Mg3Sn on amorphous HfO2 / ML-r2SCAN meta-GGA (remark: a learned potential made the glass) / unrelaxed work of separation 1.91 J/m²
Ti3Zr on amorphous HfSiO4 / ML-r2SCAN meta-GGA (remark: a learned potential made the glass) / unrelaxed work of separation 3.21 J/m²
a-ZrO2–crystalline Zn3V interface / ML-r2SCAN meta-GGA (remark: a learned potential made the glass) / unrelaxed work of separation 1.88 J/m²
AuPb on amorphous Al2O3 / ML-r2SCAN meta-GGA (remark: a learned potential made the glass) / unrelaxed work of separation 0.31 J/m²
a-HfO2–RuCo interface / ML-r2SCAN meta-GGA (remark: a learned potential made the glass) / unrelaxed work of separation 2.09 J/m²
crystalline WAl on amorphous ZrO2 / ML-r2SCAN meta-GGA (remark: a learned potential made the glass) / unrelaxed work of separation 2.96 J/m²
a-ZrO2–AuBa interface / ML-r2SCAN meta-GGA (remark: a learned potential made the glass) / unrelaxed work of separation 2.09 J/m²
a-Al2O3–HfOs interface / ML-r2SCAN meta-GGA (remark: a learned potential made the glass) / unrelaxed work of separation 3.28 J/m²
a-SiO2–BiCa interface / ML-r2SCAN meta-GGA (remark: a learned potential made the glass) / unrelaxed work of separation 1.22 J/m²
a-SiO2–GaNb interface / ML-r2SCAN meta-GGA (remark: a learned potential made the glass) / unrelaxed work of separation 0.35 J/m²
a-HfSiO4–crystalline ScBiC2 interface / ML-r2SCAN meta-GGA (remark: a learned potential made the glass) / unrelaxed work of separation 1.24 J/m²
a-ZrO2–Ta3Bi interface / ML-r2SCAN meta-GGA (remark: a learned potential made the glass) / unrelaxed work of separation 0.85 J/m²